Estimates from a network trained on simulations for possibly hypothetical materials.

Q: What does ML-HSE06 give for a Li-on-Zn substitution (LiZn) in Y2ZnS4 (space group Pnma, orthorhombic) (remark: further charges may be stable)?
A: The acceptor ionization energy (0/-1) is 0.27 eV.

Q: What does ML-r2SCAN give for BeInGaS4 (space group P-1, triclinic)?
A: The estimated Eg is 2.55 eV.

Task: estimate the ML-r2SCAN+rVV10 with HSE06 band edges result for Zr(0001)/KCl(001).
Answer: electron injection barrier 1.55 eV

Task: estimate the ML-r2SCAN+rVV10 result for P63/mmc AuSn(10-11) on I4/mmm Ca4Sb2O(001) (remark: this method failed a lab check).
Answer: W_sep 1.11 J/m^2

Task: estimate the ML-r2SCAN+rVV10 result for Os(0001)/Sr2TiO4(001) (remark: this method failed a lab check).
Answer: W_sep 1.00 J/m^2

Q: What does ML-r2SCAN give for La3TbBi4O12 (space group C2/c, monoclinic)?
A: The ε(0) is 27.1.

Task: estimate the ML-r2SCAN+rVV10 with HSE06 band edges result for 1L-WS2/TiN(100) (remark: this method failed a lab check).
Answer: electron injection barrier 0.12 eV

Task: estimate the ML-r2SCAN result for the Ba3Sb3TaO12(10-11) surface (space group R-3m, rhombohedral).
Answer: surface energy σ 0.62 J/m^2

Q: What does ML-r2SCAN give for ScHf2Co4Si4 (space group Immm, orthorhombic)?
A: The estimated Eg is 0.00 eV.

Q: What does ML-r2SCAN with HSE06's shift give for germanium-sulfur glass (29 at.% Ge and 71 at.% S) (remark: a learned potential made the glass; this method failed a lab check)?
A: The estimated Tauc gap energy ET is 2.38 eV.

Q: What does ML-r2SCAN with HSE06 band edges give for Pt3Ga on top of diamond(110) (remark: this method failed a lab check)?
A: The electron injection barrier is 4.22 eV.

Task: estimate the ML-r2SCAN result for the (10-1) surface of YAlTe2Cl2 (space group P2/c) (from the bulk band edges).
Answer: IP 6.19 eV

Task: estimate the ML model of a dielectric-dependent hybrid with spin–orbit coupling result for an AgNbO3/LaAl0.5Sc0.5O3 heterostructure, (001) orientation, at the in-plane lattice constant of SrTiO3 (remark: this method failed a lab check).
Answer: valence-band edge of AgNbO3 above that of LaAl0.5Sc0.5O3 1.01 eV

Q: What does ML-r2SCAN give for the CsGaSe2(112) surface (space group I-4m2, tetragonal)?
A: The surface energy σ is 0.21 J/m^2.

Q: What does ML-r2SCAN+rVV10 give for Mg and Hg on each other's sites in Mg12Ni3HgTe16 (space group P-4m2) (charge: 0)?
A: The close anti-site pair energy is -0.16 eV.

Task: estimate the ML-r2SCAN+rVV10 result for monolayer MoSSe (Se side down) on VS2.
Answer: work of separation without relaxation 0.35 J/m^2